Estimates only: a machine-learned model predicted what each named method would give, and no value below is a calculation or measurement. Some random noise has been added.

Result for an interstitial Ti atom at the interface that Si(001) forms with amorphous Ta0.7Ga0.3O2.2 (remark: an idealized interface; a learned potential made the glass), surrogate r2SCAN level, segregation energy (energy change on moving the dopant from inside the semiconductor to its most stable interface site): about -2.54 eV.
Result for Ta(110)/HfO2(-111) (baddeleyite structure) with Cl at a dose of 1.4e15 cm^-2 between film and substrate (remark: this method failed a lab check: a work of adhesion's change between two substrates), surrogate r2SCAN+rVV10 level, relaxed film-substrate work of separation: 0.8 J/m².
The table lists the surrogate r2SCAN film-substrate work of separation (including relaxation, with the impurity remaining on the surface where it is more stable) for the Zn(0001)/LaScO3(100) (orthorhombic perovskite structure) stack with H at a dose of 2.2e14 cm^-2 between the layers (remark: not checked against measurements) as 0.71 J/m².
System: the F-on-C substitution adjacent to one Br atom in place of a host C atom in 4H-SiC; functional: surrogate HSE06; binding energy (separated minus paired, all defects neutral): 2.61 eV.
The surrogate HSE06 result for the binding energy (cost of moving the two defects far apart, all species neutral) of W at a site normally held by Sr next to the O monovacancy in SrTiO3 is 0.91 eV.
The predicted relaxed interfacial work of separation for an interface holding Mn at 13.9 atoms per nm² between Ti(0001) and TeO2(101) (paratellurite structure) (remark: this method failed a lab check: a work of adhesion's change between two substrates), using surrogate r2SCAN+rVV10, is 3.8 J/m².
For a system consisting of the Ru(0001)/baddeleyite-type HfO2(001) stack with 2.5 N atoms per square nanometre between the layers (remark: not checked against measurements), the surrogate r2SCAN relaxed work of separation (impurity left on the energetically preferred surface) is 1.0 J/m².
What does surrogate HSE06 give for the pair binding energy (energy of the isolated neutral defects minus that of the neutral pair) of Pd at a site normally held by B paired with a single Ti interstitial at nearest-neighbour distance in BAs? 1.15 eV.
[surrogate r2SCAN] The interfacial dopant segregation energy for the Ti interstitial at the boundary between Si(110) and a film of ScIr (remark: an idealized interface) is -0.9 eV.
If you need the impurity-modified work of separation for the interface between Au(001) and RuSi(110) (caesium chloride structure) containing Si at 8.4 atoms per nm² (remark: not checked against measurements), surrogate r2SCAN gives 1.9 J/m2.
The surrogate HSE06 neutral-pair binding energy for one Pt atom in place of a host Si atom next to one Sb atom in place of a host Ge atom in SiGe (F-43m) is 1.5 eV.
What does surrogate r2SCAN give for the relaxed work of separation (impurity left on the energetically preferred surface) of Sn(100) on MnP-type PtSi(111) with 1.2e15 atoms/cm² of Si between them (remark: not checked against measurements)? 0.9 J/m².
The pair binding energy (neutral charge states, negative if unbound) obtained with surrogate HSE06 for one Re atom in place of a host Zn atom next to the S vacancy in zinc-blende ZnS is 1.2 eV.
Surrogate HSE06 | an extra Na atom between lattice sites and substitutional Sb on the Zn site on neighbouring sites in zinc-blende ZnS | neutral-state binding energy | 1.19 eV
The surrogate r2SCAN data give the segregation energy (final minus initial energy as the dopant leaves the semiconductor interior for the best interface site) for H at an interstitial site at the amorphous Y2O3/Si(001) interface (remark: an idealized interface; a learned potential made the glass) as about -0.1 eV.
The interfacial segregation energy obtained with surrogate r2SCAN for substitutional Be at the interface of Ge(001) with an overlayer of YSn3 (remark: an idealized interface) is -0.44 eV.
Based on surrogate r2SCAN, the segregation energy (best interface site versus semiconductor bulk, negative values favour pile-up) for Ga on a host lattice site at the interface that Si(110) forms with NiP3 (remark: an idealized interface) is estimated at about -1.0 eV.
